Rough figures, taken from calculations and perturbed at random.

In the case of CaFI/MoSe2 bilayer, the electron barrier from the lower sheet into the upper from approximate r²SCAN+rVV10 with HSE06 band edges is 1.8 eV.
The approximate DFT-HSE06 data give the transition level above valence band (0/-1) for C on Ga's site next to C on Ga's site in wurtzite GaN (P63mc) as about 2.87 eV.
Result for diffusion of interstitial hydrogen in rutile GeO2 (P42/mnm, +1 charge state), approximate DFT-r2SCAN level, migration barrier (along [0 0 1]): about 0.93 eV.
The approximate DFT-HSE06 data give the binding energy (positive if they attract) (Be_Al(-1) + C_N(0) → Be_Al–C_N(-1)) for a beryllium–carbon defect pair (Be_Al–C_N) in AlN (aluminum nitride) as 0.6 eV.
Question: For the GaAs/In0.25Al0.125Ga0.625As0.5P0.5 interface grown on GaAs(001), what is the electron barrier from the first layer into the second in approximate HSE06 with spin–orbit coupling? Answer: -0.15 eV.
Using approximate DFT-HSE06, we find that the energy relative to the main interface site (in place of Ge, in the interior of Ge) for sulfur occupying Ge or Si lattice sites at the interface of germanium on (110)-oriented silicon (at a coverage of 1.59 × 10¹⁴ atoms cm⁻²) is about 0.03 eV.
Based on approximate DFT-HSE06, the binding energy (positive if they attract) (Fermi level at the conduction band's bottom) for In on Ge's site next to interstitial Li in diamond-cubic Ge (Fd-3m) is estimated at about 0.25 eV.
Modelling a NaInSe2 (01-12)/TaVO5 (010) stack with approximate r²SCAN+rVV10 with HSE06 band edges, one finds that the conduction offset (film less substrate) is -0.38 eV.
With exchange and correlation described by approximate r²SCAN+rVV10, the unrelaxed work of separation for the Ag (110)/single-layer ZrSe2 contact is about 0.6 J/m².
Property: binding energy (positive if they attract) (between neutral defects); system: a sulfur–silicon defect pair (S_O–Si_Zn) in ZnO (zinc oxide); approximate DFT-HSE06 value: -0.51 eV.
